crystal & symmetry & case & functional & formation energy [eV] \\
\hline
monoclinic Ag2Ge3ZrS6 & Cm & neutral point defect V_{Ag}, Ag-rich chemical potentials & ML-r2SCAN & 0.47 \\
tetragonal ordered Mg0.5Zn0.5S & P-4m2 & neutral point defect V_{Zn}, Zn-rich chemical potentials & ML-r2SCAN+rVV10 & 5.03 \\
BiMg2S2(PS4) & Cmcm & neutral S vacancy, S-rich & ML-r2SCAN & 1.46 \\
Pr2Ag2Al & C2/c & neutral Pr vacancy, Pr-rich & ML-r2SCAN & 2.33 \\
cubic Zr3YAs4 & Pm-3m & neutral point defect V_{As}, As-rich chemical potentials & ML-r2SCAN & 3.52 \\
tetragonal ZnBeSi & P4/nmm & neutral point defect V_{Be}, Be-rich chemical potentials & ML-r2SCAN+rVV10 & 0.18 \\
LiScGeS4 & P4122 & neutral S vacancy, S-rich & ML-r2SCAN & 1.69 \\
trigonal YAgAu2Zn2 & P-3m1 & neutral point defect V_{Y}, Y-rich chemical potentials & ML-r2SCAN & 3.08 \\
orthorhombic Gd4Y2Cu6O15 & Pna2_1 & neutral point defect V_{Y}, Y-rich chemical potentials & ML-r2SCAN & 11.87 \\
orthorhombic LaPd2In & Pmmn & neutral point defect V_{La}, La-rich chemical potentials & ML-r2SCAN & 3.65 \\
Th3Ag2Ge4 & C2/m & neutral Th vacancy, Th-rich & ML-r2SCAN & 3.55 \\
cubic LaRh3B & Pm-3m & neutral point defect V_{B}, B-rich chemical potentials & ML-r2SCAN & 1.41 \\
cubic Hf7Ta2C4N5 & Fm-3m & neutral point defect V_{N}, N-rich chemical potentials & ML-r2SCAN & 1.71 \\
orthorhombic TiCoB & Cmcm & neutral point defect V_{B}, B-rich chemical potentials & ML-r2SCAN & 2.57 \\
triclinic ScZn2Cu6Ir2 & P1 & neutral point defect V_{Cu}, Cu-rich chemical potentials & ML-r2SCAN & 0.77 \\
In3Cu2Al & P4/mmm & neutral Al vacancy, Al-rich & ML-r2SCAN & -0.16 \\